ML-DFT (r2SCAN) gives hexagonal BaRhAl9 (P63/mmc, hexagonal) an interband imaginary permittivity ε″ at 1.5 eV of 39.6.
ML-r2SCAN+U shifted to the HSE06 gap predicts that tetragonal CaMnF4 (I4/mcm, tetragonal) has an optical absorption coefficient for vertical transitions at a wavelength of 589 nm of 0.0 per μm.
ML-DFT (r2SCAN) gives triclinic LuZr2Ni22B10 (P1, triclinic) a vibrational Helmholtz energy A_vib at 50 K of 54.5 meV per atom.
ML-DFT (r2SCAN) predicts that Hf4Co4Ge7 (I4/mmm) has a Pugh's ratio B/G of 1.64.
ML-DFT (r2SCAN) gives monoclinic Y2Pa3Ni15 (P2/m, monoclinic) a smallest intraband plasma frequency of 1.82 eV.
ML-r2SCAN+rVV10 gives hexagonal Tl2CoTe2Ru (P63/mmc, hexagonal) an interband imaginary permittivity ε″ at 1 eV of 21.4.
ML-DFT (r2SCAN) predicts that orthorhombic MgTiZn4 (Pmmm, orthorhombic) has an abs. cross section per particle volume (small sphere in water, 700–1350 nm) of 4.68 μm²/μm³.
ML-DFT (r2SCAN) predicts that cubic MgPdCuSi (F-43m, cubic) has a Debye temperature of 346 K.
ML-DFT (r2SCAN) predicts that trigonal PbMgO2 (P-3m1, trigonal) has a modulus of elasticity in tension of 89 GPa.
ML-DFT (r2SCAN) gives rhombohedral Sc2TiNb7Si2Pd (R-3m, rhombohedral) a Q_LSP (−ε′/ε″) at 633 nm of 0.19.
ML-DFT (r2SCAN) predicts that VCoSb2F11 (Amm2) has an average volume per atom of 14.4 Å³/atom.
ML-DFT (r2SCAN) gives monoclinic Y2Ru2Sn (C2/c, monoclinic) a 633 nm reflectance of 55.1 %.